Surrogate-model predictions

Task: estimate the estimated HSE06 result for a complex of an iron interstitial defect and a substitutional nitrogen impurity at the oxygen site in alpha-aluminum(III) oxide in R-3c, #167 (remark: shallow levels aren't counted).
Answer: acceptor ionization energy (−/0) 5.78 eV

Task: estimate the surrogate HSE06 result for a complex of a chromium interstitial defect and a substitutional aluminum impurity at the hafnium site in monoclinic hafnium(IV) oxide in P2_1/c, #14 (remark: shallow levels aren't counted).
Answer: (0/+) thermodynamic transition level above the valence band edge 3.21 eV

Q: What does ML-predicted HSE06 give for a complex of a vanadium interstitial defect and a substitutional germanium impurity at the zirconium site in baddeleyite (zirconium(IV) oxide) (remark: shallow levels aren't counted)?
A: The (2+/3+) thermodynamic transition level above the valence band edge is 2.39 eV.

Task: estimate the ML-predicted HSE06 result for a complex of a substitutional lithium impurity at the indium site and a substitutional beryllium impurity at the indium site in bixbyite diindium trioxide in Ia-3, #206 (remark: shallow levels aren't counted).
Answer: (3−/2−) thermodynamic transition level above the valence band edge 2.18 eV

Q: What does surrogate HSE06 give for a complex of a hafnium monovacancy and a substitutional scandium impurity at the zirconium site in HfZrO4 (hafnium zirconate) in Pc, #7 (chemically ordered alloy) (remark: shallow levels aren't counted)?
A: The (3−/2−) thermodynamic transition level above the valence band edge is 1.95 eV.

Task: estimate the ML-predicted HSE06 result for a complex of an iron interstitial defect and a substitutional manganese impurity at the gallium site in wurtzite gallium mononitride (remark: shallow levels aren't counted).
Answer: (0/+) thermodynamic transition level above the valence band edge 1.36 eV

Task: estimate the estimated HSE06 result for a complex of a nitrogen interstitial defect and a fluorine interstitial defect in 3C-carborundum in F-43m, #216 (remark: shallow levels aren't counted).
Answer: (0/+) thermodynamic transition level above the valence band edge 0.81 eV

Q: What does estimated HSE06 give for a complex of a carbon interstitial defect and a substitutional boron impurity at the silicon site in alpha-quartz silicon(IV) oxide (remark: shallow levels aren't counted)?
A: The acceptor ionization energy (−/0) is 5.36 eV.

Q: What does estimated HSE06 give for a complex of an oxygen interstitial defect and a hydrogen interstitial defect in wurtzite aluminium nitride in P6_3mc, #186 (remark: shallow levels aren't counted)?
A: The (−/+) thermodynamic transition level above the valence band edge is 2.31 eV.

Q: What does ML-predicted HSE06 give for a complex of a substitutional tin impurity at the gallium site and a substitutional manganese impurity at the gallium site in monoclinic gallium sesquioxide (remark: shallow levels aren't counted)?
A: The (+/2+) thermodynamic transition level above the valence band edge is 1.35 eV.